{"formula": "LaScO2Te", "sg": "P21/m", "xc": "ML-r²SCAN shifted to the HSE06 gap", "refractive index at 589 nm (along c)": 2.6}
{"formula": "Cs2PdBr2F2", "sg": "Cmmm", "xc": "ML-r²SCAN+rVV10 shifted to the HSE06 gap", "refractive index at 589 nm (along c)": 1.8}
{"formula": "strontium tantalum nitride Sr2TaN3", "sg": "Cmcm", "xc": "ML-r²SCAN shifted to the HSE06 gap", "refractive index at 589 nm (along c)": 2.6}
{"formula": "magnesium niobium nitride Mg2NbN3", "sg": "Fddd", "xc": "ML-r²SCAN shifted to the HSE06 gap + SOC", "refractive index at 589 nm (along c)": 3.0}
{"formula": "yttrium iron scandium oxide YFeSc2O6", "sg": "C2/c", "xc": "ML-r²SCAN+U shifted to the HSE06 gap", "refractive index at 589 nm (along c)": 2.1}
{"formula": "Rb6Co3Hg2Cl2F14", "sg": "P21", "xc": "ML-r²SCAN shifted to the HSE06 gap", "refractive index at 589 nm (along c)": 1.6}
{"formula": "SrZrZnSiF12", "sg": "P21/c", "xc": "ML-r²SCAN+U shifted to the HSE06 gap", "refractive index at 589 nm (along c)": 1.5}
{"formula": "Cs4BaP6O18", "sg": "P31c", "xc": "ML-r²SCAN shifted to the HSE06 gap", "refractive index at 589 nm (along c)": 1.6}